Output of a DFT surrogate (not simulated directly)

Ta₃IrN (space group Cmcm, orthorhombic) by ML-DFT-r2SCAN → cohesive energy including spin-orbit coupling 7.5 eV per atom
Y₅Mg₃Zr₁₀Al₄Fe₆Pd₂ (space group R3, rhombohedral) by ML-DFT-r2SCAN → cohesive energy including spin-orbit coupling 4.6 eV per atom
Ba₂Pt₄AgBi₃ (space group P-4m2, tetragonal) by ML-DFT-r2SCAN → cohesive energy including spin-orbit coupling 3.9 eV per atom
Hf₂Cu₃NiPb₂O₁₂ (space group P2₁/c, monoclinic) by ML-DFT-r2SCAN → cohesive energy including spin-orbit coupling 5.0 eV per atom
Ta₃VPt₄ (space group P-3m1, trigonal) by ML-DFT-r2SCAN → cohesive energy including spin-orbit coupling 6.6 eV per atom
Ta₄Nb₂V₃Mo₂₁ (space group P1, triclinic) by ML-DFT-r2SCAN → cohesive energy including spin-orbit coupling 6.0 eV per atom
Ti₆WIr₅ (space group Immm, orthorhombic) by ML-DFT-r2SCAN → cohesive energy including spin-orbit coupling 6.5 eV per atom
Cs₂AgTaSe₄ (space group Fddd, orthorhombic) by ML-r2SCAN+rVV10 → cohesive energy including spin-orbit coupling 4.0 eV per atom
Ti₆InSn (space group P-6m2, hexagonal) by ML-DFT-r2SCAN → cohesive energy including spin-orbit coupling 4.4 eV per atom
CaMg₂In (space group F-43m, cubic) by ML-DFT-r2SCAN → cohesive energy including spin-orbit coupling 2.2 eV per atom
Sc₃Zn₄Sn₂ (space group C2/m, monoclinic) by ML-DFT-r2SCAN → cohesive energy including spin-orbit coupling 3.1 eV per atom
Mn₃Rh₂Ir₃ (space group Immm, orthorhombic) by ML-DFT-r2SCAN → cohesive energy including spin-orbit coupling 5.3 eV per atom
HfZr₂Ir₉ (space group P4/mmm, tetragonal) by ML-DFT-r2SCAN → cohesive energy including spin-orbit coupling 7.1 eV per atom
Hf2Sb9Te (space group P4/mmm) by ML-DFT-r2SCAN → cohesive energy including spin-orbit coupling 3.3 eV per atom
Ca₄Hf₆Mg₈In₉N₉ (space group C2/c, monoclinic) by ML-DFT-r2SCAN → cohesive energy including spin-orbit coupling 4.3 eV per atom
Au₅Ge (space group P-1, triclinic) by ML-DFT-r2SCAN → cohesive energy including spin-orbit coupling 3.5 eV per atom